Estimates for ideal, clean interfaces

compound	functional	work of separation per unit area [J/m2]
tetragonal Sr<sub>2</sub>TiO<sub>4</sub>(001) on an orthorhombic Sr<sub>2</sub>Nb<sub>2</sub>O<sub>7</sub>(010) substrate	ML-predicted r²SCAN+rVV10	1.1
monoclinic Ag<sub>2</sub>SiS<sub>3</sub>(001) on an orthorhombic Ba<sub>2</sub>ZnAs<sub>2</sub>(010) substrate	ML-predicted r²SCAN+rVV10	0.9